Estimated by a model fitted to DFT

With ML-predicted r2SCAN+rVV10, we obtain for the LaTe(100)/KI(100) interface (remark: this method failed a lab check: work of separation) an ideal work of separation (W_sep) of 0.25 J m-2. With ML-predicted r2SCAN+rVV10, we obtain for the PrPt2(100)/HfMo2(110) interface an ideal work of separation (W_sep) of 4.09 J m-2. With ML-predicted r2SCAN+rVV10, we obtain for the Al(111)/Pr2O2Se(0001) interface (remark: this method failed a lab check: work of separation) an ideal work of separation (W_sep) of 1.16 J m-2. With ML-predicted r2SCAN+rVV10, we obtain for I4/mmm Ba4As2O(001) on Pm-3m RbAu(100) an ideal work of separation (W_sep) of 0.56 J m-2. Calculations on Pm-3m MgPd(100) on P4/nmm SrHBr(001) with ML-predicted r2SCAN+rVV10 (remark: this method failed a lab check: work of separation) yield an ideal work of separation (W_sep) of 0.6 J m-2. With ML-predicted r2SCAN+rVV10, we obtain for the Ir3Ge7(100)/Ti8C5(01-12) interface an ideal work of separation (W_sep) of 3.11 J m-2. With ML-predicted r2SCAN+rVV10, we obtain for Be(0001) on top of TiO2-terminated SrTiO3(001) (cubic perovskite structure) (remark: this method failed a lab check: a work of adhesion's change between two substrates) a separation work of 1.24 J m-2. Calculations on the TiSi2(021) [Cmcm]/Cu(110) interface with ML-predicted r2SCAN+rVV10 yield an ideal work of separation (W_sep) of 2.88 J m-2. Calculations on P4/mcc TaTe4(100) on Pm-3m TiRu(100) with ML-predicted r2SCAN+rVV10 yield an ideal work of separation (W_sep) of 2.87 J m-2. With ML-predicted r2SCAN+rVV10, we obtain for Ga(010) on top of Nb-terminated NbB2(0001) (aluminium diboride structure) (remark: this method has passed no lab check, and failed one on pairs that react) a separation work of 3.87 J m-2. Calculations on the PrMg2(110)/CoO(100) interface with ML-predicted r2SCAN+rVV10 (remark: this method failed a lab check: work of separation) yield an ideal work of separation (W_sep) of 1.68 J m-2. Calculations on the Pt2Si(101)/VB2(10-11) interface with ML-predicted r2SCAN+rVV10 yield an ideal work of separation (W_sep) of 2.41 J m-2. Calculations on the HfMo2(100)/AlP(100) interface with ML-predicted r2SCAN+rVV10 (remark: this method failed a lab check: work of separation) yield an ideal work of separation (W_sep) of 4.46 J m-2. Calculations on the PbSe(110)/Ba2BiSbO6(10-14) interface with ML-predicted r2SCAN+rVV10 yield an ideal work of separation (W_sep) of 0.59 J m-2. Calculations on the TiSe(10-10)/RbCl(110) interface with ML-predicted r2SCAN+rVV10 (remark: this method failed a lab check: work of separation) yield an ideal work of separation (W_sep) of 0.31 J m-2. With ML-predicted r2SCAN+rVV10, we obtain for the NdGa2(0001)/HoTl(100) interface an ideal work of separation (W_sep) of 2.64 J m-2. With ML-predicted r2SCAN+rVV10, we obtain for the Gd3BiO3(100)/BaHfN2(001) interface an ideal work of separation (W_sep) of 0.97 J m-2. With ML-predicted r2SCAN+rVV10, we obtain for the Y5Ge3(0001)/RbSmSe2(0001) interface (remark: this method failed a lab check: work of separation) an ideal work of separation (W_sep) of 0.79 J m-2. Calculations on Pm-3m ScPt3(100) on Fd-3m MgIn2S4(100) with ML-predicted r2SCAN+rVV10 (remark: this method failed a lab check: work of separation) yield an ideal work of separation (W_sep) of 1.9 J m-2. With ML-predicted r2SCAN+rVV10, we obtain for the Mg(10-10)/HoTl(111) interface an ideal work of separation (W_sep) of 1.57 J m-2. Calculations on the Tc(10-10)/MoSe2(0001) interface with ML-predicted r2SCAN+rVV10 (remark: this method failed a lab check: work of separation) yield an ideal work of separation (W_sep) of 1.42 J m-2. With ML-predicted r2SCAN+rVV10, we obtain for P3121 BiPO4(10-10) on Cmcm CaSO4(100) an ideal work of separation (W_sep) of 0.92 J m-2. With ML-predicted r2SCAN+rVV10, we obtain for the NbSe2(0001)/Mo2GaC(10-12) interface an ideal work of separation (W_sep) of 1.56 J m-2. With ML-predicted r2SCAN+rVV10, we obtain for the BaAgP(0001)/BaF2(111) interface an ideal work of separation (W_sep) of 0.46 J m-2. Calculations on the Ni3Se2(01-12)/TiO2(110) [P4_2/mnm] interface with ML-predicted r2SCAN+rVV10 (remark: this method failed a lab check: work of separation) yield an ideal work of separation (W_sep) of 0.32 J m-2. Calculations on the Pt2Si(100)/Nb3Se4(10-10) interface with ML-predicted r2SCAN+rVV10 yield an ideal work of separation (W_sep) of 1.61 J m-2. Calculations on the TiB2(10-11)/SrSn2As2(0001) interface with ML-predicted r2SCAN+rVV10 yield an ideal work of separation (W_sep) of 1.09 J m-2. With ML-predicted r2SCAN+rVV10, we obtain for the Hf(10-10)/CaAgP(10-10) interface (remark: this method failed a lab check: work of separation) an ideal work of separation (W_sep) of 2.83 J m-2. With ML-predicted r2SCAN+rVV10, we obtain for the AlGaN2(100) [wurtzite (11-20)]/SiSe2(010) interface an ideal work of separation (W_sep) of 0.41 J m-2. Calculations on the Pd(111)/ThS2(100) interface with ML-predicted r2SCAN+rVV10 (remark: this method failed a lab check: work of separation) yield an ideal work of separation (W_sep) of 1.98 J m-2. Calculations on the CoSn(10-10)/PtSn(10-10) interface with ML-predicted r2SCAN+rVV10 yield an ideal work of separation (W_sep) of 2.83 J m-2. Calculations on the TiTc(110)/Nb2Se3(10-1) interface with ML-predicted r2SCAN+rVV10 yield an ideal work of separation (W_sep) of 2.18 J m-2.